Approximate values from a learned model for possibly hypothetical materials:

monoclinic CsRbBeF4 (P21/m) by ML-r2SCAN -> conduction-band effective mass 0.5 mₑ
TbSBr (P21/c) by ML-r²SCAN+rVV10 -> conduction-band effective mass 1.1 mₑ
trigonal BaCuBrO6 (P312) by ML-r2SCAN -> conduction-band effective mass 7 mₑ
K2TaNbTe4 (P-6m2) by ML-r²SCAN+rVV10 -> conduction-band effective mass 0.6 mₑ
cubic Ca4Al6O12Se (I-43m) by ML-HSE06 with spin-orbit coupling where it matters, over all directions -> conduction-band effective mass 0.4 mₑ
orthorhombic Tb3OsO7 (Amm2) by ML-r2SCAN -> conduction-band effective mass 2.1 mₑ
LiBNH5 (Pbca) by ML-r²SCAN+rVV10 -> conduction-band effective mass 0.9 mₑ
triclinic CaDy2Sb12S9N6O4 (P-1) by ML-r²SCAN+rVV10 -> conduction-band effective mass 0.7 mₑ
triclinic C27H33V3O5 (P-1) by ML-r²SCAN+rVV10 -> conduction-band effective mass 24 mₑ
tetragonal K4Rb4NpW3O16 (I4/mcm) by ML-r2SCAN -> conduction-band effective mass 19 mₑ
BSF (Pm) by ML-r²SCAN+rVV10 -> conduction-band effective mass 0.6 mₑ
cubic Cs2AgIrF6 (Fm-3m) by ML-r2SCAN -> conduction-band effective mass 0.6 mₑ
RaPb(BO3)2 (R-3) by ML-r2SCAN -> conduction-band effective mass 0.8 mₑ
monoclinic RbSrMgBr5 (C2/c) by ML-r²SCAN+rVV10 -> conduction-band effective mass 0.4 mₑ
Li2Mg2BeNiIrO8 (Cmm2) by ML-r²SCAN+U -> conduction-band effective mass 2.5 mₑ
monoclinic SrSnSiO4 (P21/m) by ML-r2SCAN -> conduction-band effective mass 1.0 mₑ
orthorhombic K2SiAg2SnSe5 (Imm2) by ML-r²SCAN+rVV10 -> conduction-band effective mass 0.5 mₑ
tetragonal Rb2CdSnTe4 (I-42m) by ML-r²SCAN+rVV10 -> conduction-band effective mass 0.3 mₑ
tetragonal LiSr2TcO6 (I-4) by ML-r2SCAN -> conduction-band effective mass 1.4 mₑ
monoclinic Mg3Al14O24 (Cm) by ML-r²SCAN+rVV10 -> conduction-band effective mass 0.4 mₑ
Mg2C3N3H3I2 (Cmc21) by ML-r2SCAN -> conduction-band effective mass 2.4 mₑ
triclinic NaLa2PO6 (P-1) by ML-r2SCAN -> conduction-band effective mass 2.7 mₑ
monoclinic EuPO2I (P21/m) by ML-r2SCAN -> conduction-band effective mass 1.2 mₑ
orthorhombic Tl2S5 (P212121) by ML-r²SCAN+rVV10 -> conduction-band effective mass 1.2 mₑ
orthorhombic CHRbN2 (P212121) by ML-r²SCAN+rVV10 -> conduction-band effective mass 0.6 mₑ
K4In2Si2S9 (Pc) by ML-r²SCAN+rVV10 -> conduction-band effective mass 0.5 mₑ
cubic CsTaBr6 (F-43m) by ML-r²SCAN+rVV10 -> conduction-band effective mass 1.8 mₑ
orthorhombic SrCl2 (Pnma) by ML-r²SCAN+rVV10 -> conduction-band effective mass 0.6 mₑ
CsAgS (Amm2) by ML-r2SCAN -> conduction-band effective mass 0.5 mₑ
SrPbIn2O6 (R3) by ML-r2SCAN -> conduction-band effective mass 0.26 mₑ
monoclinic RbCN (Cc) by ML-r2SCAN -> conduction-band effective mass 1.5 mₑ
triclinic C17H13BrClNO (P-1) by ML-r²SCAN+rVV10 -> conduction-band effective mass 7 mₑ